amorphous Ge68As32 oxide; ML-r²SCAN (remark: a learned potential made the glass); total dielectric constant (electronic + ionic): 6.30
PtSn4/Cd2SeTe(001) Schottky junction; ML-r²SCAN with HSE06 band edges (remark: this method failed a lab check); n-type Schottky barrier height: 0.02 eV
O2SSeSr2Zn2 in P3m1, #156, Fe at the Zn position; ML-r²SCAN with HSE06 band edges (remark: further charges may be stable); trap level E_t − E_v (0/-): 3.15 eV
Ge4Pa2Sb3TeTiU in R-3m, #166; ML-r²SCAN; B_0: 82 GPa
(110)-oriented Cu3O4Si surface in I-42m, #121; ML-r²SCAN+U; specific surface energy: 0.75 J m⁻²
film of TiO2(112) (I41/amd) on orthorhombic ZnSiN2(010); ML-r²SCAN+rVV10 (remark: this method failed a lab check); work per unit area to separate the interface into two free surfaces: 2.40 J m⁻²
Rh3S6Sb in P-31c, #163, temperature: 300; ML-r²SCAN+rVV10; Tr(κ_L)/3 of the isotopically pure material at 300 K (BTE, r2SCAN functional): 5.8 W m-1 K-1
Br4CdCl4Li6 in P61, #169; ML-HSE06; formation enthalpy: -1.68 eV atom⁻¹
Ca4Y9Mg5Cu2 intermetallic in R3m, #160; ML-r²SCAN (remark: without LO-TO splitting); highest optical phonon frequency at Γ: 234 cm⁻¹
carbon (C) in P63/mmc, #194, dilute solid solution of antimony; ML-r²SCAN+rVV10; solution enthalpy referenced to the pure solute element: 7.29 eV
C14H10O4Ti in P-1, #2; ML-r²SCAN+rVV10; hole effective mass: 8.3 m0
BeF4LuO4PZn in I-4m2, #119; ML-r²SCAN (remark: without LO-TO splitting); highest optical phonon frequency at Γ: 1117 cm⁻¹